{"formula": "Pt2ReFe", "sg": "Fm-3m, No. 225", "case": "(331) facet", "xc": "ML-DFT-r2SCAN", "surface energy [J/m2]": 2.00}
{"formula": "Ag2AlBSe4", "sg": "I-4, No. 82", "xc": "ML-r2SCAN, quasi-harmonic to first order", "mean linear thermal expansion at 300 K by r2SCAN [10⁻⁶/K]": 7.6}
{"formula": "Y12Ni6Zn", "sg": "Im-3, No. 204", "xc": "ML-r2SCAN, from the Fermi surface", "mean plasma frequency [eV]": 1.65}
{"formula": "face-centered cubic Pd(111) on hexagonal LiO(0001)", "xc": "ML-r2SCAN+rVV10 with HSE06 band edges", "remark": "this method failed a lab check", "electron barrier [eV]": 3.45}
{"formula": "BaSc2(SeO3)4", "sg": "P-1", "xc": "ML-DFT-r2SCAN", "estimated band gap [eV]": 4.57}
{"formula": "amorphous Y2O3 in contact with 4H-SiC", "xc": "ML-r2SCAN with hybrid band edges", "remark": "a learned potential made the glass; this method failed a lab check", "electron barrier [eV]": -0.21}
{"formula": "FeAuIrGe", "sg": "F-43m", "xc": "ML-r2SCAN, from the Fermi surface", "mean plasma frequency [eV]": 4.82}
{"formula": "VIr3/ZnS(001) contact", "xc": "ML-r2SCAN with HSE06 band edges", "remark": "this method failed a lab check", "electron barrier [eV]": 1.24}
{"formula": "BL PbAs2Se4", "xc": "ML-r2SCAN+rVV10", "remark": "this method failed a lab check", "work of separation [J/m²]": 0.323}
{"formula": "monolayer Sb2Te3 in contact with Ti2CCl2", "xc": "ML-r2SCAN+rVV10 with HSE06 band edges", "remark": "this method failed a lab check", "electron barrier [eV]": 0.23}
{"formula": "cubic NaCl(100)/cubic perovskite KMgH3(100) heterojunction", "xc": "ML-r2SCAN+rVV10 with HSE06 band edges", "valence offset (film less substrate) [eV]": -2.69}
{"formula": "monoclinic BiVO4(010)/PbFCl-type LaSF(001) heterojunction", "xc": "ML-r2SCAN+rVV10 with HSE06 band edges", "valence offset (film less substrate) [eV]": -0.94}
{"formula": "Ba2Ge", "sg": "P4/nmm, No. 129", "xc": "ML-r2SCAN+rVV10", "estimated band gap [eV]": 0.00}
{"formula": "Ca2Si7", "sg": "Cm", "case": "(010) surface", "xc": "ML-DFT-r2SCAN", "work function [eV]": 3.92}
{"formula": "Co(OH)F", "sg": "R3m, No. 160", "xc": "ML-r2SCAN+U", "hole mass [m_e]": 7.0}
{"formula": "In0.1875Ga0.8125As–InP heterointerface grown on In0.49Ga0.51As(110)", "xc": "ML-HSE06 with spin–orbit coupling", "remark": "this method failed a lab check", "electron barrier from the first layer into the second [eV]": 0.34}
{"formula": "Sc6Mn3Pd6RuGa2", "sg": "C2/m", "case": "(20-1) surface", "xc": "ML-DFT-r2SCAN", "surface energy [J/m2]": 1.59}
{"formula": "Ag(111) on CeO2(110) (fluorite structure)", "xc": "ML-r2SCAN+rVV10 with HSE06 band edges", "electron barrier [eV]": 1.10}
{"formula": "Ge-Sb-Se glass (30 at.% Sb and 23 at.% Se, balance Ge)", "xc": "ML-r2SCAN with HSE06's shift", "remark": "a learned potential made the glass; this method failed a lab check", "estimated Tauc gap [eV]": 0.29}
{"formula": "LiNbO3(11−20) with a Pb(111) overlayer", "xc": "ML-r2SCAN+rVV10 with HSE06 band edges", "electron barrier [eV]": 0.63}
{"formula": "Sn4GdSb3O13", "sg": "R3m, No. 160", "xc": "ML-DFT-r2SCAN", "mean electron effective mass [m_e]": 0.59}
{"formula": "amorphous Sb30Ge8Se41S21", "xc": "an ML model of a learned potential", "density [g/cm³]": 4.51}
{"formula": "MgFeAg7Pd6", "sg": "R3, No. 146", "xc": "ML-DFT-r2SCAN", "formation energy [eV/atom]": -0.12}
{"formula": "amorphous Sn79Sc21 oxide", "xc": "ML-r2SCAN+rVV10", "remark": "a learned potential made the glass", "density [g/cm³]": 6.10}
{"formula": "Al on O-terminated diamond(111)", "xc": "ML-r2SCAN with HSE06 band edges", "remark": "this method failed a lab check", "electron barrier [eV]": 3.12}
{"formula": "NaCN2H", "sg": "Pbcm", "xc": "ML-DFT-HSE06", "electronic permittivity": 2.48}
{"formula": "monolayer InSe on As(0001)", "xc": "ML-r2SCAN+rVV10 with HSE06 band edges", "remark": "this method failed a lab check", "electron barrier [eV]": 0.51}
{"formula": "Ca2Rh3Ir", "sg": "P6_3/mmc, No. 194", "xc": "ML-DFT-r2SCAN", "bulk modulus [GPa]": 148}
{"formula": "TlZrF5", "sg": "Cmce, No. 64", "xc": "ML-DFT-r2SCAN", "formation energy [eV/atom]": -3.52}
{"formula": "monolayer phosphorene in contact with HfSiS", "xc": "ML-r2SCAN+rVV10", "unrelaxed work of separation [J/m²]": 0.31}
{"formula": "LaPd4Al8", "sg": "I4/mmm, No. 139", "xc": "ML-DFT-r2SCAN", "estimated band gap [eV]": 0.00}
{"formula": "La2Cd2Sb", "sg": "P-3m1, No. 164", "xc": "ML-DFT-r2SCAN", "formation energy [eV/atom]": -0.74}